Surrogate-model predictions (not first-principles results).

CoCr on amorphous Al2O3 with 4.5 O/nm² between them / ML-DFT (r2SCAN) (remark: a learned potential made the glass; this method failed a lab check) / EWF: 4.9 eV
Ge4O (01-15) (No. 148) / an ML model of the study of adsorption in HSE06+D4 (starting from r2SCAN's structures) / HSE06+D4 adsorption energy of hydrogen: -0.7 eV
amorphous Hf-Si-O-N (cation ratio Hf:Si = 78:22, N/(N+O) = 0.22) / ML-r2SCAN+rVV10 (remark: a learned potential made the glass) / Young's modulus: 143 GPa
CaSi contact on AlN(0001) / ML-r2SCAN with HSE06 band edges (remark: this method failed a lab check) / n-type SBH: 1.6 eV
P42/mnm GeO2(100) contacted by Fm-3m TiC(100), fit 3 / ML-r2SCAN+rVV10 with HSE06 band edges (remark: this method failed a lab check) / n-type SBH: 0.3 eV
LiF(110)/NiAl(110) interface / ML-r2SCAN+rVV10 with HSE06 band edges / n-type SBH: 5.4 eV
Hg9Pu3Rb2S6Cl24 (No. 157) / ML-DFT (r2SCAN) / B0: 14 GPa
monolayer SnSe2 on 1T-TaS2 / ML-r2SCAN+rVV10 with HSE06 band edges (remark: this method failed a lab check) / n-type SBH: 0.3 eV
YNi on BeTe(001) / ML-DFT (r2SCAN) / interfacial energy γ: -0.7 J/m²
H2Se (selenium hydride) (No. 57) / ML-DFT (r2SCAN) / r2SCAN electronic dielectric constant: 3.3
Co(Sr) alloy at 650 K / ML-DFT (r2SCAN) / grain-boundary segregation free energy ΔG_seg: -2.0 eV
Cd2Zn3Be4Te9 (No. 14) / ML-DFT (r2SCAN) (remark: without LO-TO splitting) / highest phonon wavenumber at q = 0 (without LO–TO splitting): 495 cm⁻¹